| Crystal | Space group | System | Functional | Remark | Result |
|---|---|---|---|---|---|
| amorphous Al60Ti40 oxynitride with 19% N | - | - | ML-r²SCAN | a learned potential made the glass | formation energy -2.65 eV/atom |
| Cu4ZnO5 | R-3m | - | ML-HSE | - | estimated band gap 2.52 eV |
| monolayer ZrSe2 on Mg(10-10) | - | - | ML-r2SCAN+rVV10 | - | unrelaxed work of separation 0.80 J/m² |
| junction between Al0.625Ga0.375As0.25Sb0.75 and InxGa1−xAs (x = 0.875) (substrate: GaSb(001)) | - | - | ML-HSE06 + spin-orbit coupling | this method failed a lab check | electron barrier from the first layer into the second -1.24 eV |
| MnCo4In11 | P2/m | - | ML-r2SCAN+rVV10 | - | formation energy -0.01 eV/atom |
| Ni-doped Au at 850 K | - | - | ML-r²SCAN | - | free energy of segregation to grain boundaries -0.18 eV |
| rhombohedral W2Ba3O9 | R-3c | - | ML-HSE | - | static dielectric constant 17.4 |
| monoclinic PdZnF4 | C2/c | - | ML-r²SCAN | - | mean electron effective mass 5.8 m_e |
| NbVO5 | Cc | - | ML-r²SCAN | - | electronic permittivity by r2SCAN 4.93 |
| rhombohedral NbTa3Tl4O12 | R3 | Tl vacancy defect (Vac_Tl), in the growth limit that most favours this defect | ML-r2SCAN with HSE06 band edges | further charges may be stable | formation energy with Fermi level in mid gap 0.07 eV |
| tetragonal V2ZrCaO8 | I-4m2 | N replacing O (N_O) | ML-r2SCAN with HSE06 band edges | further charges may be stable | transition level above valence band (0/-1) 1.98 eV |
| cubic Rh7Yb4Ge6 | Im-3m | - | ML-r²SCAN | - | shear modulus 80 GPa |
| orthorhombic NiTa2S5 | Cmcm | neutral Ni vacancy defect (Vac_Ni), Ni-rich growth conditions | ML-r2SCAN+rVV10 | - | formation energy 1.25 eV |
| a-GeO1.71N0.19 on top of single-layer WSe2 | - | - | ML-r2SCAN with hybrid band edges | a learned potential made the glass; this method failed a lab check | electron barrier -0.24 eV |
| orthorhombic Ca3GeSe4 | Fmm2 | - | ML-r²SCAN | - | formation energy -1.76 eV/atom |
| amorphous Zr85W15 oxide | - | - | ML-r2SCAN+rVV10 | a learned potential made the glass | formation energy -3.38 eV/atom |
| orthorhombic LiNaNH | Pnma | (210) surface | ML-r²SCAN | - | ionization energy 3.00 eV |
| In0.75Ga0.25P/In0.625Ga0.375As on Ge(110) | - | - | ML-HSE06 + spin-orbit coupling | this method failed a lab check | hole barrier from the first layer into the second -0.61 eV |
| amorphous Ga7Si54Se39 | - | - | ML-r2SCAN+D3 | a learned potential made the glass | formation energy -0.27 eV/atom |
| orthorhombic YPr3O6 | Ibca | - | ML-r²SCAN | - | mean lattice thermal conductivity with one isotope of each element at 300 K by the Boltzmann equation in r2SCAN 7.6 W/(m K) |
| trigonal BaVAg5AsPd7 | P3 | neutral As vacancy defect (Va_As), As-rich growth conditions | ML-r²SCAN | - | formation energy 2.46 eV |
| tetragonal Sc3InCu4Te3Mo | I-4m2 | - | ML-r²SCAN | - | estimated band gap 0.00 eV |
| amorphous Hf0.7Si0.3O1.217N0.522 | - | - | ML-r²SCAN | a learned potential made the glass | static dielectric constant 16.5 |
| orthorhombic Ni2Cu2Cd3ZnO8 | Pnna | - | ML-r2SCAN+U | - | shear modulus 59 GPa |